Compound; Symmetry; Method; ρ(300 K) [uOhm cm]
Rh3B4; Immm; ML-r²SCAN; 22.8